These calculated values have been blurred a little, so none is exact.

With exchange and correlation described by approximate DFT-HSE06, the binding energy (positive if they attract) (between neutral defects) for the complex formed by a boron dopant on a carbon site and a fluorine dopant on a carbon site in 4H-carborundum is about 2.7 eV.
The approximate r²SCAN+rVV10 functional places the unrelaxed work of separation for single-layer HfSe2 on a Cu3Au(111) electrode at about 0.9 J/m².
We report the approximate DFT-HSE06 migration barrier (along [0 0 1]) for migration of the potassium interstitial in α-quartz silicon(IV) oxide (q = +1) as 0.2 eV.
Modelling the complex formed by a barium dopant on a hafnium site and a hydrogen interstitial in monoclinic hafnium(IV) oxide (P2_1/c, no. 14) (remark: the host may rearrange around Ba_Hf–H_i(+1)) with approximate PBE0, one finds that the transition level above valence band (+1/-1) is 2.0 eV.
The approximate DFT-HSE06 prediction for the shift of the band offsets (In0.5Ga0.5As less InP) of iron substituted for gallium or indium at the interface between In0.5Ga0.5As and the InP(001) substrate (1.43×10¹⁴ cm⁻²) is 0.0 eV.
The value we adopt for the approximate DFT-HSE06 partition energy (inside In0.25Ga0.75As less inside GaAs) of germanium substituted for gallium or indium at the interface between In0.25Ga0.75As and the GaAs(001) substrate (1.56×10¹⁴ cm⁻²) is -0.1 eV.
For a system consisting of the complex formed by a germanium dopant on a zirconium site and a nitrogen dopant on an oxygen site in m-zirconium(IV) oxide, the approximate DFT-r2SCAN lowest energy found relative to the nearest pair (charge -1, 4.52 Å apart) is 0.40 eV.
With approximate DFT-HSE06, the transition level above valence band (-1/-2) for Ca on Y's site next to a vacancy of O in cubic Y2O3 (Ia-3) (remark: at or just beyond a band edge in HSE06) is about 5.72 eV.
Based on approximate PBE0, the binding energy (positive if they attract) (S_O(0) + v_O(0) → S_O–v_O(0)) for S on O's site next to a vacancy of O in alpha-quartz SiO2 (P3221) is estimated at about 0.27 eV.
Next is the complex formed by a substitutional aluminum dopant and a substitutional sulfur dopant in cubic diamond (carbon), where approximate DFT-r2SCAN puts the lowest energy found relative to the nearest pair (charge +1, 2.95 Å apart) at 0.73 eV.
The predicted valence offset (film less substrate) for TiS3(10-1) (P2_1/m) grown on Ca3WO6(10-1) (P2_1/c), using approximate r²SCAN+rVV10 with HSE06 band edges, is 2.2 eV.
As for Hf on In's site next to interstitial F in bixbyite In2O3 (Ia-3) (remark: Hf_In–F_i can rearrange into a lower defect), the transition level below conduction band (+1/0) with approximate DFT-HSE06 comes out at 1.45 eV.
In the case of a BeS(110) (F-43m)/CaPtF6(01-12) (R-3) junction, the work of separation from approximate r²SCAN+rVV10 is 0.79 J/m².
We report the approximate DFT-HSE06 migration barrier (along [0 1 0]) for diffusion of oxygen-site chlorine via oxygen vacancies in β-gallium sesquioxide (q = +3) (remark: The guest and the vacancy have formal charges of one sign, so they may repel, and be kept together only by the definition) as about 1.73 eV.
Evaluating the segregation energy at the deepest site for H in Pd at 550 K with approximate DFT-r2SCAN gives -0.12 eV.
Approximate DFT-r2SCAN puts the vacancy formation energy for diffusion of rhodium-site zirconium via rhodium vacancies in Rh (elemental rhodium) at 2.14 eV.
As for the complex formed by a sulfur dopant on an oxygen site and an oxygen vacancy defect in monoclinic hafnium(IV) oxide (remark: a level of S_O–v_O may be missing), the metastable transition level above valence band (0/-1) with approximate DFT-HSE06 comes out at 5.02 eV.
Within approximate DFT-r2SCAN, the segregation energy at the deepest site for the Ag host with Ta solute at T = 500 K comes to -0.28 eV.
